Learned estimates of DFT results for real and hypothetical materials

Compound; Space group; System; Theory; Remark; Result
tungsten (W); -; dilute-limit Si incorporation; ML-r2SCAN meta-GGA; -; enthalpy of dissolution of the solute from its elemental form 0.53 eV
Be(0001) on Nb-ended NbB2(0001) (aluminium diboride structure); -; -; ML-r2SCAN+rVV10; this method failed a lab check; work of separation (WoS) 4.69 J/m2
LaAc; Cmcm; -; ML-PBEsol+SOC; -; room-temperature resistivity 59 μΩ-cm
hafnium monosilicide (HfSi); I41/amd; (112)-oriented surface; ML-r2SCAN meta-GGA; -; vacuum work function 4.23 eV
Mg2HgF6; P-31m; -; ML-DD-RSH-CAM with spin-orbit coupling; -; estimated energy gap 8.65 eV
K4LiMgTaNiAs4; I222; tantalum vacancy diffusion, ion charge: 3, path: the easiest; ML-r2SCAN on a learned potential's paths; -; diffusion barrier 1.88 eV
Cs8Si7GeAs16Pb16; R3; -; ML-r2SCAN+rVV10; -; effective mass of holes 1.16 m0
InClF2; Cc; -; ML-G0W0 with spin-orbit coupling; -; estimated energy gap 5.45 eV
Li2GeTe3AsSe; Pc; -; ML-r2SCAN meta-GGA; -; average electron effective mass 0.49 m0
amorphous Zr56N28Al16 at 2.648 g/cm³; -; -; ML-r2SCAN+rVV10; a learned potential made the glass; modulus of elasticity 162 GPa
InNb on amorphous Al2O3; -; -; ML-r2SCAN meta-GGA; "a learned potential made the glass; this method failed a lab check"; WF_eff 4.13 eV
KNaCuPS4; I-4; -; ML-r2SCAN+rVV10; -; B0 35.6 GPa
Zr3GeO8(101) [I-42m]/SrWO4(001) [I41/a] heterojunction; -; -; ML-r2SCAN+rVV10 with HSE06 band edges; -; valence band offset (Zr3GeO8 relative to SrWO4) 0.86 eV
Immm V3B4(001) on P6/mmm ThIr5(10-10); -; -; ML-r2SCAN+rVV10; this method failed a lab check; work of interfacial separation 5.16 J/m2
amorphous Ge40Sn23In19Zn18 oxide; -; -; ML-r2SCAN meta-GGA; a learned potential made the glass; static dielectric constant ε0 12.0
AlAs0.875P0.125/Al0.1875Ga0.8125P heterojunction, coherently strained to (001)-oriented In0.875Al0.125As; -; -; ML-HSE06+SOC; this method failed a lab check; valence band offset (AlAs0.875P0.125 relative to Al0.1875Ga0.8125P) -0.27 eV